Estimated by a model fitted to DFT

{"formula": "α-Al2O3", "case": "complex of a C atom occupying an Al site and Sr replacing an Al atom", "xc": "ML-estimated HSE06", "binding energy for C_Al(+1) + Sr_Al(0) → C_Al–Sr_Al(+1) [eV]": 1.41}
{"formula": "4H-SiC", "case": "C on Si's site next to interstitial Co", "xc": "surrogate HSE06", "pair binding energy at total charge -1 [eV]": 1.44}
{"formula": "monoclinic ZrO2", "case": "Mg at a site normally held by Zr and Nb occupying one Zr site on neighbouring sites", "xc": "estimated HSE06", "fixed-charge binding energy for Mg_Zr(-2) + Nb_Zr(0) → Mg_Zr–Nb_Zr(-2) [eV]": 0.11}
{"formula": "HfZrO4", "sg": "Pc", "case": "Ti at a Zr site beside Al in place of one Hf atom, an ordered alloy", "xc": "ML-HSE06", "fixed-charge binding energy for Al_Hf(0) + Ti_Zr(+1) → Al_Hf–Ti_Zr(+1) [eV]": 0.37}
{"formula": "WSe2", "sg": "P63/mmc", "case": "migration of interstitial Mo, bulk 2H, charge +2", "xc": "ML-r2SCAN", "migration barrier [eV]": 1.46}
{"formula": "InGaZnO4", "sg": "P2/m", "case": "Ta migration by the interstitial mechanism, ordered crystalline, charge +2", "xc": "surrogate r2SCAN", "activation energy for migration [eV]": 1.08}
{"formula": "zinc-blende BAs", "case": "C at an As site next to Ta at a B site", "xc": "surrogate HSE06", "neutral binding energy [eV]": 2.52}
{"formula": "β-Si3N4", "sg": "P63/m", "case": "Mg on Si's site next to Sc on Si's site", "xc": "ML-HSE06", "charge-conserving binding energy for Mg_Si(-2) + Sc_Si(-1) → Mg_Si–Sc_Si(-3) [eV]": -1.31}
{"formula": "diamond cubic Si", "case": "interstitial Co adjacent to C at a site normally held by Si", "xc": "ML-predicted HSE06", "remark": "shallow levels aren't counted", "transition level above valence band (+1/0) [eV]": 0.9}
{"formula": "wurtzite GaN", "case": "Mg_Ga-H_i pair", "xc": "estimated HSE06", "complex binding energy for total charge 0 [eV]": 1.12}
{"formula": "zinc-blende SiGe", "sg": "F-43m", "case": "B_Ge-Sn_Si pair, an ordered alloy", "xc": "ML-HSE06", "binding energy at E_F = mid-gap [eV]": 0.2}
{"formula": "cubic CdTe", "case": "Be_i-Co_i pair", "xc": "surrogate HSE06", "binding energy for Be_i(+2) + Co_i(+1) → Be_i–Co_i(+3) [eV]": -0.55}
{"formula": "BeO", "sg": "P63mc", "case": "S_O + V_O complex with charge 0, wurtzite", "xc": "ML-predicted r2SCAN", "energy barrier for diffusion (excluding formation) [eV]": 5.19}
{"formula": "AlAs", "case": "-5 state of Ag_Al–V_Al pair, zinc-blende", "xc": "surrogate r2SCAN", "migration barrier [eV]": 1.82}
{"formula": "bixbyite In2O3", "case": "Ge on In's site next to Mn on In's site", "xc": "surrogate HSE06", "binding energy when E_F lies at the host's own trapped hole's level [eV]": -0.49}
{"formula": "o-HfO2", "sg": "Pca21", "case": "Sn replacing a Hf atom next to interstitial H", "xc": "surrogate HSE06", "remark": "shallow levels aren't counted", "+1/-1 level relative to the VBM [eV]": 3.92}
{"formula": "hexagonal GeO2", "case": "F on O's site next to Mg on Ge's site", "xc": "ML-estimated HSE06", "neutral binding energy [eV]": 4.41}
{"formula": "rhombohedral LaAlO3", "sg": "R-3c", "case": "Lu on the Al sublattice as a nearest neighbour of N substituting for O", "xc": "surrogate HSE06", "fixed-charge binding energy (q = +1) [eV]": 0.37}
{"formula": "β-Ga2O3", "sg": "C2/m", "case": "single Ag atom replacing Ga and the Mg-on-Ga substitution side by side", "xc": "ML-predicted HSE06", "complex binding energy, Ag_Ga(0) + Mg_Ga(-1) → Ag_Ga–Mg_Ga(-1) [eV]": 0.17}
{"formula": "zinc-blende GaP", "sg": "F-43m", "case": "nearest-neighbor pair of substitutional In on the Ga sublattice and Be replacing a Ga atom", "xc": "surrogate HSE06", "fixed-charge binding energy for Be_Ga(-1) + In_Ga(0) → Be_Ga–In_Ga(-1) [eV]": 0.05}
{"formula": "fcc Cu", "case": "Be_Cu-V_Cu pair", "xc": "ML-estimated r2SCAN", "migration barrier [eV]": 0.7}
{"formula": "NiSi2", "sg": "Fm-3m", "case": "F_Si–V_Si complex, fluorite-type", "xc": "estimated r2SCAN", "kinetic barrier to long-range diffusion [eV]": 1.52}
{"formula": "wurtzite ZnO", "case": "B on Zn's site next to interstitial H", "xc": "ML-predicted HSE06", "neutral binding energy [eV]": 0.08}
{"formula": "C", "sg": "Fd-3m", "case": "tin atom occupying a carbon site next to a Mn_i interstitial", "xc": "ML-estimated HSE06", "remark": "shallow levels aren't counted", "0/-1 thermodynamic level below the CBM [eV]": 0.43}